Approximate values from a learned model for real and hypothetical materials (not simulated directly).

We ran ML-r²SCAN+rVV10 on Y2Te3 (space group R-3m) and found that its electron effective mass is 0.54 m_e.
We ran ML-DFT-r2SCAN on melt-quenched amorphous Ga-Zr-O (cation ratio Ga:Zr = 73:27) (remark: a learned potential made the glass) and found that its static dielectric constant is 14.2.
We ran ML-DFT-r2SCAN on Cd3W on amorphous ZrO2 (remark: a learned potential made the glass; this method failed a lab check) and found that its effective work function is 3.90 eV.
When Se on O's site in Na2PO3F (space group C2/c) is calculated with ML-r²SCAN with HSE06 band edges (remark: further charges may be stable), the transition level above valence band (0/-1) is 5.74 eV.